compound	symmetry	method	result
MnZn6CoO8	I4/mcm	ML-r2SCAN, quasi-harmonic to first order	r2SCAN-calculated average linear thermal expansivity at T = 300 K 7.8 ×10⁻⁶ K⁻¹
PdCo4ZnZr2Y2	I-42m	ML-r2SCAN	orientation-averaged linear expansion coefficient α(300 K) 10.1 ×10⁻⁶ K⁻¹
Sn3BaNb5	P21/c	ML-r2SCAN, quasi-harmonic to first order	r2SCAN-calculated average linear thermal expansivity at T = 300 K 8.7 ×10⁻⁶ K⁻¹
NdNbO4	P2/c	ML-r2SCAN	orientation-averaged linear expansion coefficient α(300 K) 8.1 ×10⁻⁶ K⁻¹
SrBa15O16	Cmmm	ML-r2SCAN, quasi-harmonic to first order	r2SCAN-calculated average linear thermal expansivity at T = 300 K 15.6 ×10⁻⁶ K⁻¹
Ga6Si3Te2O	I-42d	ML-r2SCAN+rVV10, quasi-harmonic to first order	r2SCAN-calculated average linear thermal expansivity at T = 300 K 7.5 ×10⁻⁶ K⁻¹
GaGeO3	P-31m	ML-r2SCAN, quasi-harmonic to first order	r2SCAN-calculated average linear thermal expansivity at T = 300 K 4.2 ×10⁻⁶ K⁻¹
Mg4Al16Co5B6	P4/nmm	ML-r2SCAN	orientation-averaged linear expansion coefficient α(300 K) 10.7 ×10⁻⁶ K⁻¹